Estimated by a model fitted to DFT

formula; system; method; remark; E(+2/+1) − E_VBM [eV]
monoclinic HfO2; Ta_Hf-Li_i pair; ML-HSE06; shallow levels aren't counted; 4.24